Learned estimates of DFT results for known or invented materials

Q: What does ML-r2SCAN with HSE06 band edges give for Vac_P in Mg3P8Te3 [P2_1/m] (remark: further charges may be stable)?
A: The E(0/−) - E_VBM is 0.71 eV.

Q: What does ML-HSE06 hybrid DFT give for LiC6H4O3N·H2O [P2_1/c]?
A: The predicted bandgap is 3.69 eV.